Surrogate-model predictions

InGaZnO4 in P2/m, Mn on Zn's site next to Ti on In's site, an ordered alloy / ML-HSE06 / binding energy (attraction positive) for Mn_Zn(0) + Ti_In(+1) → Mn_Zn–Ti_In(+1) 0.03 eV
β-Ga2O3, complex of carbon at an oxygen site and lutetium in place of one gallium atom / ML-predicted HSE06 / binding energy of the complex formed via C_O(-1) + Lu_Ga(0) → C_O–Lu_Ga(-1) -0.66 eV
monoclinic HfO2, Al in place of one Hf atom next to a Na interstitial / ML-estimated HSE06 / binding energy (attraction positive) for Al_Hf(0) + Na_i(+1) → Al_Hf–Na_i(+1) 0.84 eV
La2O3 in P-3m1, 0 state of mobile interstitial Pd, hexagonal / estimated HSE06 / diffusion barrier 0.77 eV
Hf0.5Zr0.5O2 in hafnia's polar orthorhombic form, with Hf and Zr in alternate (001) planes, nearest-neighbour pair of a single Al atom replacing Hf and the Cr_i defect / ML-HSE06 (remark: shallow levels aren't counted) / E_C − ε(+3/+2) 3.95 eV
alpha-GaN, interstitial C next to interstitial Ni / ML-estimated HSE06 / pair binding energy at total charge 0 1.04 eV
α-Al2O3, Cr(i) in charge state +2 / estimated r2SCAN / migration barrier 3.8 eV
ZnSe, Be_Zn + V_Zn complex in charge state -2, zinc-blende / estimated HSE06 / kinetic barrier to long-range diffusion 1.51 eV
4H-SiC, nearest-neighbor pair of Ca substituting for C and a C atom occupying a Si site / estimated HSE06 (remark: shallow levels aren't counted) / +2/+1 ionization level above the VBM 0.76 eV
ZnO, +3 state of diffusing Br interstitials, wurtzite / estimated r2SCAN / activation energy for migration 0.94 eV
zinc-blende InP in F-43m, Ba atom occupying an In site paired with O replacing a P atom / surrogate HSE06 / energy gain upon Ba_In(-1) + O_P(+1) → Ba_In–O_P(0) 1.47 eV
SiGe, ordered as zinc blende (the real alloy is random), Cu substituting for Ge and Be on the Si sublattice side by side / ML-estimated HSE06 / binding energy (positive if they attract) (Be_Si(-2) + Cu_Ge(0) + 2 h⁺ → Be_Si–Cu_Ge(0)) 0.79 eV
monoclinic ZrO2, complex of a single Mn atom replacing Zr and Nb substituting for Zr at nearest-neighbour separation / ML-HSE06 (remark: shallow levels aren't counted) / transition level above valence band (+2/+1) 0.92 eV
silicon, Ti substituting for Si beside Sb at a Si site / ML-HSE06 / binding energy with the Fermi level at the conduction band's bottom 0.18 eV
cubic In2O3, nearest-neighbor pair of W substituting for In and a Mo atom occupying an In site / ML-predicted HSE06 / Fermi-level-dependent binding energy at mid-gap -2.19 eV
diamond-cubic Ge in Fd-3m, vanadium interstitial adjacent to potassium on a lattice site / ML-estimated HSE06 / binding energy (positive if they attract) (Fermi level at the conduction band's bottom) 1.46 eV
c-BN, nearest-neighbor pair of interstitial Co and a V_N vacancy / ML-HSE06 (remark: shallow levels aren't counted) / +2/+1 charge-state transition energy above the VBM 2.33 eV
zinc-blende AlAs, Li on the Al sublattice next to a vacancy left by a missing Al atom / ML-HSE06 (remark: shallow levels aren't counted) / E(+1/0) − E_VBM 0.12 eV
α-quartz GeO2, Mo on Ge's site next to P on O's site / ML-estimated HSE06 / binding energy for Mo_Ge(0) + P_O(0) → Mo_Ge–P_O(0) 1.58 eV
ZrSiO4 in I41/amd, nearest-neighbour configuration of N at a site normally held by O and Sc on the Si sublattice / ML-estimated HSE06 / binding energy associated with N_O(0) + Sc_Si(-1) → N_O–Sc_Si(-1) 0.04 eV
rutile (TiO2), fluorine on the oxygen site next to magnesium in place of one titanium atom / surrogate HSE06 / binding energy for all-neutral constituents 2.84 eV